Neural-network predictions for possibly hypothetical materials (not first-principles results)

Calculations on AlPtGa5 (space group P4/mmm) with ML-DFT (r2SCAN) yield a modulus of elasticity in shear of 15 GPa.
Calculations on KPbVO4 (space group Pnma, No. 62) with ML-hybrid DFT (HSE06) yield a predicted bandgap of 4.5 eV.
Calculations on a vacancy on the H sublattice in KBr·2H2O (space group P2_1/c, No. 14) with ML-hybrid DFT (HSE06) (remark: further charges may be stable) yield a (+1/0) level relative to the valence band maximum of 1.6 eV.
With ML-DFT (r2SCAN), we obtain for K2ZnGeO4 (space group Ima2, No. 46) a valence-band hole effective mass of 5 m0.
With ML-r²SCAN+rVV10, we obtain for Fm-3m Pt(100) on Fm-3m YN(100) (remark: this method failed a lab check) a work per unit area to separate the interface into two free surfaces of 2.6 J/m².
With an ML model of a dielectric-dependent hybrid+SOC, we obtain for the La0.5Bi0.5InO3/Sr0.5Ca0.5Zr0.75Ti0.25O3 heterojunction, strained to PbSnO3 (001) (remark: this method failed a lab check) a valence band offset of La0.5Bi0.5InO3 with respect to Sr0.5Ca0.5Zr0.75Ti0.25O3 of 1.0 eV.
Calculations on F replacing O in Sr3MgPtO6 (space group R-3c, No. 167) with ML-DD-RSH-CAM (remark: further charges may be stable) yield a (+1/0) level relative to the valence band maximum of 3.1 eV.
With ML-DFT (r2SCAN), we obtain for the (100) surface of CaRh3P2 (space group C2/m) an E_vac − E_F of 3.7 eV.
With ML-r²SCAN+rVV10, we obtain for Ac2Si2Se7 (space group P21/c) (at 300 K) a lattice thermal conductivity κ_pure of isotopically pure material of 0.5 W/mK.
With ML-hybrid DFT (HSE06), we obtain for the (112) surface of CdZnTe2 (space group P-4m2) (from the bulk band edges) an IP of 5.6 eV.
Calculations on the NaTaO3/SrZrO3 heterojunction, strained to PrScO3 (001) with an ML model of a dielectric-dependent hybrid+SOC (remark: this method failed a lab check) yield a conduction band offset of SrZrO3 with respect to NaTaO3 of 1.5 eV.
Calculations on Ge3SiTe5 (space group P3m1, No. 156) with ML-r²SCAN+rVV10 yield a predicted bandgap of 0.0 eV.
With ML-r²SCAN+rVV10, we obtain for AlSiGaOxNy glass (Al:Si:Ga = 80:13:7, O:N = 61:39) (remark: a learned potential made the glass) a mass per unit volume of 3.2 g/cm³.
With ML-r²SCAN+rVV10, we obtain for Mg4HgTe5 (space group P3m1) (at 300 K) a lattice thermal conductivity κ_pure of isotopically pure material of 2.6 W/mK.
With ML-DFT (r2SCAN), we obtain for Zr2MoPd (space group P4/mmm, No. 123) a B_0 of 151 GPa.
With ML-r²SCAN+rVV10, we obtain for amorphous 69.3WO3·17B2O3·13.7Y2O3 (remark: a learned potential made the glass) an E of 43 GPa.
With ML-DFT (r2SCAN), we obtain for a neutral vacancy on the Ni sublattice in NiFe2AlSi2 (space group Pnma, No. 62) (Ni-rich growth conditions) a formation energy E_f of 1.7 eV.
With ML-HSEsol, we obtain for Ag2ZnSiTe2S2 (space group Fmm2) (remark: without LO-TO splitting) a highest phonon wavenumber at q = 0 (without LO–TO splitting) of 462 cm-1.
Calculations on interstitial P diffusion in Y8P8PdRh7 (space group P-4m2, No. 115) (path: the easiest) with ML-r²SCAN on a learned potential's paths yield an E_m of 1.0 eV.
Calculations on a neutral vacancy on the N sublattice in TaMoCN (space group Pmm2, No. 25) (N-rich growth conditions) with ML-DFT (r2SCAN) yield a formation energy E_f of 3.7 eV.
With ML-DFT (r2SCAN), we obtain for the Cs3AlV2O8(0001) surface (space group P-3m1, No. 164) an IP of 5.3 eV.
Calculations on the BeSe(110) [F-43m]/AlSb(110) [F-43m] heterojunction with ML-r²SCAN+rVV10 with HSE06 band edges yield a valence band offset of BeSe with respect to AlSb of -1.5 eV.
Calculations on amorphous Al55Zr20Ca19Si6 oxide with ML-r²SCAN+rVV10 (remark: a learned potential made the glass) yield an E of 114 GPa.
With ML-DFT (r2SCAN), we obtain for the (001) surface of ZrO2 (space group P42/nmc) an E_surf of 1.4 J/m².
Calculations on the (100) surface of Zr5GaSn2 (space group I4/mcm) with an ML model of the study of adsorption in HSE06+D4 (starting from r²SCAN's structures) yield an E_ads(H) from HSE06+D4 of -1.4 eV.
Calculations on the CsPaAt6(01-15) surface (space group R-3m, No. 166) with ML-r²SCAN+rVV10 yield an E_surf of 0.1 J/m².
Calculations on PtSi(011) [Pnma] on top of Ag2GeS3(100) [Cmc2_1] with ML-r²SCAN+rVV10 with HSE06 band edges (remark: this method failed a lab check) yield an n-type Schottky barrier height of 0.4 eV.
Calculations on GdIr2Sn2 (space group I4/mmm, No. 139) with ML-DFT (r2SCAN) yield a modulus of elasticity in shear of 45 GPa.
With ML-DFT (r2SCAN), we obtain for YCo2ZnGa4 (space group R-3m, No. 166) a modulus of elasticity in shear of 51 GPa.
With ML-r²SCAN+rVV10 with HSE06 band edges, we obtain for Pm-3m YPt3(111) on P-3m1 MgBr2(0001) (remark: this method failed a lab check) an n-type Schottky barrier height of 1.2 eV.
With ML-r²SCAN+rVV10, we obtain for bilayer Mn2Ge2Se5 (remark: this method failed a lab check) an energy per unit area required to separate the layers of 0.33 J/m².
With ML-r²SCAN+rVV10, we obtain for the ZnCo3Fe8O16(02-21) surface (space group R3m, No. 160) an IP of 5.1 eV.